Neural-network predictions for known or invented materials (not first-principles results)

C2H4N6O (space group Pnn2, #34), 300 K by ML-r²SCAN+rVV10 -> kL (no isotope scattering) 2.79 W/(m·K)
NpScRb2Te4 (space group Cc, #9) by ML-HSE06 -> estimated VBM–CBM gap 1.54 eV
amorphous GaSiTeSe (atomic ratio Ga:Si:Te:Se = 12:22:15:51) by ML-r²SCAN+D3 (remark: a learned potential made the glass) -> estimated electronic gap not counting tail states 1.78 eV
Bi(01-15) (R-3m)/NaTmS2(10-14) (R-3m) interface by ML-r²SCAN+rVV10 with HSE06 band edges (remark: this method failed a lab check; 4f levels left out) -> n-type SBH 1.37 eV
ZrNi3/AlGaAs2(001) by ML-r²SCAN -> interface energy E_int 0.83 J/m²
LiBaH3S8 (space group Pmc2_1, #26) by ML-r²SCAN+rVV10 -> estimated VBM–CBM gap 2.41 eV
LiScBr4 (space group P2/c), Li on Br's site by ML-r²SCAN+rVV10 with HSE06 band edges (remark: further charges may be stable) -> transition level ε(0/-) measured from the VBM 3.59 eV
HfSi2 (space group Cmcm, #63), (Si_Hf + Hf_Si) defect complex, charge: 0 by ML-r²SCAN -> E_f (close antisite pair) 3.73 eV
BiAl(BO3)2 (space group R-3), at 300 K by ML-r²SCAN -> kL (no isotope scattering) 7.2 W/(m·K)
DyPdB2(110) slab (space group Pmc2_1, #26) by ML-BEEF-vdW, on RPBE's structures -> O adsorption energy (BEEF-vdW) -2.23 eV
Hf (space group P6/mmm, #191), dilute Mn impurity by ML-r²SCAN -> dissolution energy from the elemental solute 0.48 eV
Ac3Ba6SbS5O12 (space group P-1, #2) by ML-r²SCAN (remark: without LO-TO splitting) -> ω_max(Γ) 769 cm⁻¹